Values estimated by a neural network (not simulated directly)

Task: estimate the ML-r2SCAN result for NiPd$_2$Rh$_8$ (C2/m).
Answer: figure of merit ρλ along the optimal transport axis 6.51 ×10⁻¹⁶ Ω m²